Estimates, from a fitted model

Columns: ML-estimated energy gap [electronvolts]; ML-estimated incompressibility [GPa]; ML-estimated highest phonon frequency [cm⁻¹]; ML-estimated formation enthalpy [eV atom⁻¹]
GeS₀.₁₉Se₀.₈₁: 1.24 37.3 280 -0.29
CuBiP₂Te₆: 0.60 30.0 390 -0.09
RbGaGe₃Se₈: 2.20 23.8 330 -0.61
In0.53Ga0.47CuTe2: 1.13 46.3 200 -0.35
NaLaO₂ (sodium lanthanum oxide): 5.24 78 450 -2.96
Sr₀.₉₉Fe₀.₀₁Al₁₂O₁₉: 7.13 212 890 -3.48
Cu₀.₀₃As₁.₉₄Te₂.₆₄₆Ru₀.₂₉₄: 0.57 38.2 210 -0.09
Hf3SiGeBi2O13: 4.22 139 940 -2.76